Estimates, from a fitted model

Table. ML-estimated bulk modulus [gigapascals].
CsF4Mg: 31.2
NiAl₃: 113
Sr₄Ni₆As₆O₁₇: 74
FeNbSe₂: 62
Pb₂WO₄: 39.4
VFe₀.₇₈₇₅Cr₀.₂₆₂₅Sb: 112
Y₁.₈Yb₀.₂O₃: 149
HgPd₃S₄ (Pm3̄): 109
Sc₃TaFe₈: 150
NiO6ReZn2: 175
Rh₀.₈Ir₀.₂: 284
F₆IrZn: 25.9
Mn₂TeO₅ (Pbam): 135
PC₆ (R3̄m): 91
Cs₅GaSe₃.₇Te₀.₃: 15.3
Fe₀.₉₅Mn₀.₀₄₅Mg₀.₀₀₄₇Ba₀.₀₀₀₃CO₃: 118
AgNiF4: 60
ErNiGe₃: 100
Ge₀.₂₅Ti₀.₇₅O₂ (P4₂/mnm): 218
SmWClO₄: 68
Ta₀.₆BW₀.₄: 327
LaMn3B: 98
Rb₃TbI₆: 10.5
GeBiO₂Br: 48.0
Yb₀.₉₄Y₀.₀₆F₃: 90
Fe2CuSe3: 38.3
CeP₂H₃C₂O₈: 45.7
H₃PdC₅: 15.8
Sc3InO6: 183
SeF4: 10.8
Bi₂ZrO₅: 83
Cs₄Ge₂₄: 52